Estimates for ideal, clean interfaces

{"compound": "Fm-3m PtIn2(110) on Cmcm ScGe(010)", "method": "ML-r2SCAN+rVV10", "ideal work of separation (W_sep) [J/m2]": 1.73}
{"compound": "BaNb4O6(100) (P4/mmm) on top of AgGaSe2(110) (I-42d)", "method": "ML-r2SCAN+rVV10", "remark": "this method failed a lab check: work of separation", "ideal work of separation (W_sep) [J/m2]": 1.52}
{"compound": "Cu2GeTe3(010) (Imm2) on top of Na(110) (Im-3m)", "method": "ML-r2SCAN+rVV10", "ideal work of separation (W_sep) [J/m2]": 1.46}
{"compound": "La(001) on ScPO4(100) (zircon structure)", "method": "ML-r2SCAN+rVV10", "remark": "this method failed a lab check: a work of adhesion's change between two substrates", "separation work [J/m2]": 0.99}